Estimates, from a fitted model

For each compound: ML-estimated fundamental band gap [eV]; ML-estimated Debye temperature [K]; ML-estimated formation enthalpy per atom [eV/atom]; ML-estimated bulk modulus B [GPa]; ML-estimated atomic volume [Å³]
SGa₂Sn₅.₄Mn₀.₆O₁₂ | 2.6 360 -1.85 97 14.52
Ge₀.₀₄Pb₀.₉₆Se | 0.23 170 -0.49 52 28.6
PbSe₂Sn | 0.23 180 -0.46 48.2 27.7
Cr2CdI4 | 2.0 130 -0.58 21.7 32.6
CsPbI₂.₆Br₀.₄ | 1.9 110 -1.12 12.8 44.8
Te₀.₉₈Bi₀.₀₂O₃ | 3.0 500 -1.03 96 11.64
K3Gd3Sc4Si3Se18 | 1.9 210 -1.55 35.5 26.1
BLiTe₂ | 2.4 220 -0.34 39.3 23.1
CsSbP2S6 | 2.9 190 -0.60 17.3 26.4
BrCu₂N | 1.9 200 0.12 44.9 17.82
ZnTl2SiSe4 | 1.8 160 -0.57 29.0 26.2
Cu₂NiRb₂Se₄ | 0.9 170 -0.64 26.8 24.7
CuSbS₁.₉₉Se₀.₀₁ | 1.4 270 -0.32 48.7 20.7
Pr2SiS5 | 2.8 300 -1.85 65 22.4
Ga₂SiPb₀.₉₅Eu₀.₀₅Se₆ | 2.2 190 -0.67 34.9 25.8
K2SnAu2S3Se | 2.5 140 -0.71 16.6 27.2